ML-r2SCAN+rVV10 predicts that a-Sn₀.₅₃Al₀.₂₉W₀.₁₈O₂.₀₃₅ (remark: a learned potential made the glass) has a modulus of elasticity of 115 GPa.
ML-r²SCAN predicts that a-Zr₀.₄₆Ir₀.₀₇N₀.₄₇ (remark: a learned potential made the glass; the modulus is about 15% above a fully relaxed glass's) has a modulus of elasticity of 173 GPa.
ML-r2SCAN+rVV10 predicts that a-La₀.₅₈W₀.₄₂O₂.₁₃ (remark: a learned potential made the glass) has a modulus of elasticity of 58 GPa.
ML-r2SCAN+rVV10 gives a-Al₀.₇₁Bi₀.₂₉O₁.₅ (remark: a learned potential made the glass) a modulus of elasticity of 102 GPa.
ML-r2SCAN+rVV10 gives amorphous Si79Ta9Zr8Y4 oxynitride with 38% N (remark: a learned potential made the glass) a modulus of elasticity of 127 GPa.
ML-r2SCAN+rVV10 predicts that a-Sn₀.₅In₀.₂₁Ga₀.₁₇Si₀.₁₂O₁.₈₁ (remark: a learned potential made the glass) has a modulus of elasticity of 115 GPa.
ML-r2SCAN+rVV10 predicts that amorphous C41H25Hf21N13 at 2.730 g/cm³ (remark: a learned potential made the glass) has a modulus of elasticity of 309 GPa.
ML-r2SCAN+rVV10 gives a-Ga₀.₄Sn₀.₂₄Al₀.₂Zn₀.₁₆O₁.₅₄ (remark: a learned potential made the glass) a modulus of elasticity of 124 GPa.